Estimated by a model fitted to DFT

According to ML-predicted r²SCAN+rVV10, Al3Sc(111) on top of TiO2-terminated BaTiO3(001) (remark: this method failed a lab check: a work of adhesion's change between two substrates) has a work of separation W_sep of 1.81 J m⁻².
According to ML-predicted r²SCAN+rVV10, Fm-3m PbTe(100) on R-3m BaTiF6(10-10) has a work of separation W_sep of 0.2 J m⁻².
According to ML-predicted r²SCAN+rVV10, SnF3(110) on RbErS2(10-14) has a work of separation W_sep of 0.61 J m⁻².
According to ML-predicted r²SCAN+rVV10, CoB(001) on MoB2(10-14) has a work of separation W_sep of 4.4 J m⁻².